Machine-learning estimates, not calculations

formula & space group & system & method & result \\
\hline
anatase TiO2 & I41/amd & Ca on Ti's site next to interstitial Cu & ML-predicted HSE & binding energy (positive if they attract) (Ca_Ti(0) + Cu_i(+2) → Ca_Ti–Cu_i(+2)) 0.21 eV \\
ordered Hf0.5Zr0.5O2 & No. 7 & Sr_Hf–F_i pair, an ordered alloy & ML-HSE & binding energy (positive if they attract) (Sr_Hf(0) + F_i(-1) → Sr_Hf–F_i(-1)) 1.76 eV \\
antiferrodistortive strontium titanium oxide & - & S_O–Vac_Sr pair & ML-predicted HSE & binding energy (positive if they attract) (S_O(+4) + v_Sr(-2) → S_O–v_Sr(+2)) 1.62 eV \\
wurtzite AlN & P63mc & Cd on Al's site next to Mo on Al's site & surrogate HSE & binding energy (positive if they attract) (Cd_Al(-1) + Mo_Al(+3) → Cd_Al–Mo_Al(+2)) 1.55 eV \\
wurtzite gallium(III) nitride & No. 186 & Br_N–S_N pair & ML-predicted HSE & binding energy (positive if they attract) (between neutral defects) -0.01 eV \\
quartz (silicon dioxide) & No. 154 & Ge_Si–Cu_i pair & ML-estimated HSE & binding energy (positive if they attract) (Fermi level at the valence band's top) 0.04 eV \\
monoclinic ZrO2 & P21/c & Ti on Zr's site next to interstitial Li & ML-HSE & binding energy (positive if they attract) (Ti_Zr(+1) + Li_i(+1) → Ti_Zr–Li_i(+2)) 0.27 eV \\
rhombohedral LaAlO3 & R-3c & I on O's site next to a vacancy of O & ML-HSE & binding energy (positive if they attract) (between neutral defects) 0.72 eV \\
β-gallia & - & S_O–Cu_i pair & surrogate HSE & binding energy (positive if they attract) (between neutral defects) 0.34 eV \\
2H-tungsten disulphide & - & La_W–Nb_W pair & ML-predicted HSE & binding energy (positive if they attract) (La_W(0) + Nb_W(-1) → La_W–Nb_W(-1)) 0.17 eV \\
rutile SnO2 & P42/mnm & Hf on Sn's site next to In on Sn's site & ML-HSE & binding energy (positive if they attract) (Fermi level at mid-gap) 0.11 eV \\
zincblende Si0.5Ge0.5 & No. 216 & As_Si–Zn_Ge pair, an ordered alloy & ML-predicted HSE & binding energy (positive if they attract) (Fermi level at the valence band's top) 1.03 eV \\